## Hg3Pr5 (#229)
ML-r2SCAN meta-GGA results
intraband plasma frequency: 2.43 eV

## Ag7Sr6 (#166)
ML-r2SCAN meta-GGA results
intraband plasma frequency: 3.23 eV

## AlSnRh4Mn2 (#123)
ML-r2SCAN meta-GGA results
intraband plasma frequency: 4.12 eV

## Cu6ZnGa3 (P21/m)
ML-r2SCAN meta-GGA results
intraband plasma frequency: 7.42 eV

## Au6Pd6Sr (#71)
ML-r2SCAN meta-GGA results
intraband plasma frequency: 4.22 eV

## Pt2Cu6Fe (#119)
ML-r2SCAN meta-GGA results
intraband plasma frequency: 4.74 eV

## Sr2AlIn3 (Cm)
ML-r2SCAN meta-GGA results
intraband plasma frequency: 2.59 eV

## FeHf2P (#11)
ML-r2SCAN meta-GGA results
intraband plasma frequency: 2.40 eV